Calculated results with some random noise added

With approximate HSE06, we obtain for F on O's site next to a vacancy of Hf in polar orthorhombic HfO2 (remark: the host may rearrange around F_O–v_Hf(0); F_O–v_Hf can rearrange into a lower defect; the host may rearrange around v_Hf(-1); v_Hf can rearrange into a lower defect) a binding energy (positive if they attract) (F_O(+1) + v_Hf(-1) → F_O–v_Hf(0)) of 1.22 eV.
Calculations on Ge on Zr's site next to N on O's site in monoclinic ZrO2 with approximate HSE06 yield a ε(+4/+3) above the valence band maximum of 1.6 eV.
With approximate r2SCAN, we obtain for the +3 state of Sb atom at an interstitial site in β-Ga2O3 an activation energy for migration (along [0 1 0]) of 1.04 eV.